Machine-learning estimates, not calculations

Compound & Symmetry & Case & Method & Remark & Charge-state transition level (1-/2-) referenced to the VBM [eV] \\
\hline
alpha-quartz silica & P3$_{2}$21 & pair made of B on the Si site and a Si vacancy defect (BSi–VSi) & ML-predicted hybrid DFT (HSE06) & shallow levels aren't counted & 4.82 \\